compound & method & free energy change per solute atom on segregation from the bulk to grain boundaries [eV] \\
\hline
Br in Ni at 800 K & ML-r2SCAN & -1.24 \\
Ge in Cu at 800 K & ML-r2SCAN & -0.38 \\
In in the Ir matrix (T = 650 K) & ML-r2SCAN & -0.79 \\
Pd in the Al matrix (T = 500 K) & ML-r2SCAN & -0.38 \\
H in the Ag matrix (T = 600 K) & ML-r2SCAN & 0.00 \\
P in the Mo matrix (T = 900 K) & ML-r2SCAN & -1.75 \\
Bi in the Cu matrix (T = 450 K) & ML-r2SCAN & -1.05 \\
Fe in the Ru matrix (T = 850 K) & ML-r2SCAN & -0.29 \\
W in the Al matrix (T = 550 K) & ML-r2SCAN & -0.36 \\
N in the Cu matrix (T = 900 K) & ML-r2SCAN & -0.56 \\
Li in the Ag matrix (T = 750 K) & ML-r2SCAN & -0.09 \\
As in the Pd matrix (T = 800 K) & ML-r2SCAN & -0.63 \\